Estimates for ideal, clean interfaces

formula, functional, remark, result
Ni(001)/Ta₃N₅(011), ML-estimated r²SCAN+rVV10, this method failed its lab check, separation work 2.39 J/m2
film of WTe₂(001) on NbSi₂(10-10), ML-estimated r²SCAN+rVV10, -, ideal work of separation (W_sep) 1.28 J/m2
Mg(0001)/Nb₂C(01−12), ML-estimated r²SCAN+rVV10, "this method has passed no lab check, and failed one on pairs that react", separation work 2.3 J/m2
film of Zr(10-11) on Co₂FeAl(100), ML-estimated r²SCAN+rVV10, -, ideal work of separation (W_sep) 4.94 J/m2
film of CaWO₄(001) on Ba₂SnO₄(001), ML-estimated r²SCAN+rVV10, -, ideal work of separation (W_sep) 0.48 J/m2
P42/mnm MgF2(101) on P-3m1 CaMg2Sb2(10-11), ML-estimated r²SCAN+rVV10, -, ideal work of separation (W_sep) 0.64 J/m2
Pt(001)/Y-terminated YB₂(0001), ML-estimated r²SCAN+rVV10, "this method has passed no lab check, and failed one on pairs that react", separation work 5.26 J/m2
film of Ti₂N(210) on ErAs(100), ML-estimated r²SCAN+rVV10, -, ideal work of separation (W_sep) 2.24 J/m2